The standard ML-estimated band-gap energy of tetragonal Ba0.6Eu0.4CuTeF (P4/nmm, #129) is 1.20 electron volts.

The standard ML-estimated Debye temperature θ_D of tetragonal Ti2.18Ni2Sn0.82 (P42/mnm, #136) is 393 kelvin.